ML-DFT (r2SCAN) predicts that Cu2Sn8Y (P-6m2, #187) has an ε2 at 3 eV excluding the intraband (Drude) term of 12.3. ML-DFT (r2SCAN) predicts that Al3CaCu (Pnma, #62) has an ε2 at 3 eV excluding the intraband (Drude) term of 17.6. ML-DFT (r2SCAN) gives RhSi3Ti3 (Cmcm, #63) an ε2 at 3 eV excluding the intraband (Drude) term of 13.4. ML-DFT (r2SCAN) gives Ir5MgSi2Ti2 (P4/mbm, #127) an ε2 at 3 eV excluding the intraband (Drude) term of 18.3. ML-r²SCAN+rVV10 predicts that GeNi2S2Se (Imm2, #44) has an ε2 at 3 eV excluding the intraband (Drude) term of 7.60. ML-DFT (r2SCAN) gives Ba2Cu2Sr (Pmmm, #47) an ε2 at 3 eV excluding the intraband (Drude) term of 5.42. ML-DFT (r2SCAN) gives Hf4Ru5Zn (P4/mmm, #123) an ε2 at 3 eV excluding the intraband (Drude) term of 17.9. ML-DFT (r2SCAN) predicts that Au3In4Mg2Pd (R-3, #148) has an ε2 at 3 eV excluding the intraband (Drude) term of 10.4. ML-DFT (r2SCAN) predicts that Ag2AlBa8Ga10Pd8 (Cmmm, #65) has an ε2 at 3 eV excluding the intraband (Drude) term of 8.1. ML-DFT (r2SCAN) gives Ca2AgAl3 (P63/mmc) an ε2 at 3 eV excluding the intraband (Drude) term of 11.4. ML-DFT (r2SCAN) gives Al2Au12Sn6V3 (P21/c, #14) an ε2 at 3 eV excluding the intraband (Drude) term of 13.8. ML-DFT (r2SCAN) predicts that AsIrMg (P4/nmm, #129) has an ε2 at 3 eV excluding the intraband (Drude) term of 11.7. ML-DFT (r2SCAN) gives Ca2Sc (P-62m, #189) an ε2 at 3 eV excluding the intraband (Drude) term of 3.86. ML-DFT (r2SCAN) gives AgAuBiCu (F-43m, #216) an ε2 at 3 eV excluding the intraband (Drude) term of 13.1. ML-DFT (r2SCAN) predicts that Co2Cr3Fe2Ge7Sc2 (Pmmn, #59) has an ε2 at 3 eV excluding the intraband (Drude) term of 15.6. ML-DFT (r2SCAN) gives Ru5V7 (P2/m, #10) an ε2 at 3 eV excluding the intraband (Drude) term of 32.0. ML-DFT (r2SCAN) gives CuLa2Ni3P4 (R-3m, #166) an ε2 at 3 eV excluding the intraband (Drude) term of 11.3. ML-DFT (r2SCAN) gives CGe2Mo2Y (P4/mmm, #123) an ε2 at 3 eV excluding the intraband (Drude) term of 14.3. ML-DFT (r2SCAN) gives Al2FeMgTi4 (P4/mmm, #123) an ε2 at 3 eV excluding the intraband (Drude) term of 16.7. ML-DFT (r2SCAN) predicts that AgPt4Zn8 (Pmm2, #25) has an ε2 at 3 eV excluding the intraband (Drude) term of 9.8. ML-DFT (r2SCAN) predicts that BiCoMg (F-43m, #216) has an ε2 at 3 eV excluding the intraband (Drude) term of 10.9. ML-DFT (r2SCAN) predicts that Ag3Al5 (Pmm2, #25) has an ε2 at 3 eV excluding the intraband (Drude) term of 10.1. ML-r²SCAN+rVV10 gives InSb4Te7 (P-3m1, #164) an ε2 at 3 eV excluding the intraband (Drude) term of 18.4. ML-DFT (r2SCAN) gives P2Pd5Sn (Immm, #71) an ε2 at 3 eV excluding the intraband (Drude) term of 9.0.